Machine-learning estimates, not calculations

* β-Ga2O3, 1NN complex of the C_O substitutional defect with Sc at a site normally held by Ga: estimated HSE06 (remark: shallow levels aren't counted) location of ε(+4/+3) above the valence band edge 2.07 eV
* HfO2 in Pca21, interstitial F in the first coordination shell of the Zr-on-Hf substitution: ML-HSE06 (remark: shallow levels aren't counted) (+1/0) level measured from the valence band maximum 0.68 eV
* bixbyite Y2O3, P on O's site next to Zn on Y's site: ML-HSE06 binding energy for P_O(+5) + Zn_Y(-1) → P_O–Zn_Y(+4) 3.83 eV
* zinc-blende GaP, Be interstitial, q = +2: ML-estimated HSE06 hopping barrier for long-range diffusion 0.69 eV
* monoclinic ZrO2, substitutional Be on the Zr sublattice paired with the Zr vacancy: ML-HSE06 energy gain upon Be_Zr(-1) + v_Zr(0) → Be_Zr–v_Zr(-1) 1.34 eV
* alpha-Ge, B occupying one Ge site directly beside one Zn atom in place of a host Ge atom: surrogate HSE06 binding energy (positive if they attract) (Fermi level at the conduction band's bottom) -0.6 eV
* beta-Si3N4, Ca_Si substitutional defect as a nearest neighbour of the Sb-on-Si substitution: ML-HSE06 (remark: shallow levels aren't counted) ε(+1/0) − E_V 0.91 eV
* AlN in P63mc, interstitial Pd in the +1 charge state, wurtzite: ML-predicted HSE06 activation energy for migration 0.99 eV